Machine-learning estimates, not calculations

monoclinic ZrO2 (P21/c), Se substituting for O next to F substituting for O; ML-predicted HSE06; binding energy (positive if they attract) (F_O(+1) + Se_O(+4) → F_O–Se_O(+5)) -0.43 eV
GaN, Li on the Ga site paired with a Ga vacancy with charge -5, wurtzite; ML-predicted HSE06; diffusion barrier 1.92 eV
bromellite (BeO), Mg-on-Be substitution adjacent to a vanadium interstitial defect; surrogate hybrid DFT (HSE06) (remark: shallow levels aren't counted); transition level above valence band (-2/-3) 9.17 eV
zinc-blende SiGe (F-43m), Li on the Si sublattice paired with one S atom in place of a host Si atom at nearest-neighbour distance, an ordered alloy; ML-predicted HSE06; pair binding energy at total charge +1 1.05 eV
wurtzite AlN, interstitial Co with Zr on the Al sublattice as its nearest neighbour; estimated HSE06 (remark: shallow levels aren't counted); transition level below conduction band (+1/0) 1.52 eV
HfO2 (Pca21), interstitial Si diffusion, polar orthorhombic, charge +2; ML-estimated r2SCAN; kinetic barrier to long-range diffusion 1.71 eV
β-Ga2O3, complex of S substituting for O and a F_i interstitial; ML-predicted HSE06; fixed-charge binding energy for S_O(+4) + F_i(0) → S_O–F_i(+4) 1.57 eV
bixbyite In2O3, Y at an In site beside W on the In site; surrogate HSE06; binding energy (positive if they attract) (between neutral defects) 0.1 eV
Hf0.5Zr0.5O2 in hafnia's polar orthorhombic form, with Hf and Zr in alternate (001) planes, nearest-neighbour configuration of Be at a site normally held by Zr and substitutional Sc on the Hf site; ML-HSE06 (remark: shallow levels aren't counted); ε(0/-1) above the valence band maximum 1.08 eV
LiTaO3, Al atom at an interstitial site with charge +1, rhombohedral; surrogate r2SCAN; migration energy 1.31 eV
tungstenite (WS2) (P63/mmc), complex of substitutional Ge on the W sublattice and a Si atom occupying a W site; ML-HSE06; binding energy (positive if they attract) (Ge_W(-2) + Si_W(-1) → Ge_W–Si_W(-3)) -0.66 eV
zinc-blende GaP, Cu-on-Ga substitution as a nearest neighbour of F at an interstitial site; ML-predicted HSE06; binding energy (positive if they attract) (between neutral defects) 1.14 eV
bulk hexagonal BN, V_N defect and the Ag_B substitutional defect on neighbouring sites; surrogate HSE06; defect-pair binding energy for Ag_B(0) + v_N(+1) → Ag_B–v_N(+1) 4.62 eV
4H-SiC (P63mc), Cl on C's site next to interstitial vanadium (V, which isn't a vacancy); ML-estimated HSE06; pair binding energy (Cl_C²⁺ + vanadiumᵢ¹⁺ → (Cl_C–vanadiumᵢ)³⁺, isolated defects minus complex) 0.18 eV
α-Al2O3, Sn-on-Al substitution directly beside substitutional P on the Al site; ML-HSE06 (remark: shallow levels aren't counted); distance of the -3/-5 level below the conduction band 0.38 eV
β-Si3N4, indium atom occupying a silicon site next to yttrium substituting for silicon; surrogate HSE06 (remark: shallow levels aren't counted); -1/-2 charge-state transition energy above the VBM 1.62 eV
α-quartz SiO2 (P3221), Ga on O's site next to Zn on Si's site; surrogate HSE06 (remark: shallow levels aren't counted); ε(-1/-2) − E_V 6.25 eV
hafnon, HfSiO4, Ga on Hf's site next to a vacancy of O; ML-predicted HSE06 (remark: shallow levels aren't counted); ε(+1/-1) − E_V 3.65 eV
Si2N2O (Cmc21), interstitial H atom with a single Cu atom replacing Si as its nearest neighbour; ML-HSE06 (remark: shallow levels aren't counted); ε(-1/-2) measured down from the conduction band edge 3.78 eV
wurtzite ZnO, complex of substitutional Al on the Zn sublattice and interstitial Cr; ML-HSE06; binding energy of the +1 complex -0.02 eV
BAs (F-43m), diffusing Cr interstitials, q = +1, zinc-blende; estimated HSE06; activation energy for migration 2 eV
diamond cubic Si, I_Si-Co_i pair; estimated HSE06; pair binding energy for a Fermi level at the conduction band's bottom 0.82 eV
hexagonal La2O3, missing lanthanum atom beside substitutional indium on the lanthanum sublattice; ML-HSE06; complex binding energy for total charge 0 0.44 eV
zinc-blende CdTe (F-43m), Ga occupying one Cd site as a nearest neighbour of the S_Te substitutional defect; ML-predicted HSE06; binding energy of the +1 complex 0.01 eV